Crystal  Space group  Functional  Largest longitudinal d [pC/N]
cubic ZrOSe  P213, cubic  ML-DFT (r2SCAN)  3.6
cubic IrHfNaH6  F-43m, cubic  ML-DFT (r2SCAN)  3.7
hexagonal CuSc3GeS7  P63, hexagonal  ML-DFT (r2SCAN)  40.5
Mg2TaWO6  R3  ML-r²SCAN+U and HSE06  3.9
CaZnCd2HgSe5  I-4m2  ML-r²SCAN+rVV10 and r²SCAN  10.2
ScFeO4  Pnc2  ML-r²SCAN+U and HSE06  6.2
orthorhombic Cu2Sc2O5  Pna21, orthorhombic  ML-r²SCAN and HSE06  0.2
rhombohedral SnFe3Bi3SrO12  R3, rhombohedral  ML-r²SCAN+U and HSE06  64.0
tetragonal Cs2Ba2TeSF2  P4mm, tetragonal  ML-DFT (r2SCAN)  2.7
MgTiN2  I-42d  ML-DFT (r2SCAN)  4.0
rhombohedral Hf2ZnMgO6  R3, rhombohedral  ML-DFT (r2SCAN)  4.1
triclinic InAu2BaSeS3  P1, triclinic  ML-r²SCAN+rVV10 and r²SCAN  8.9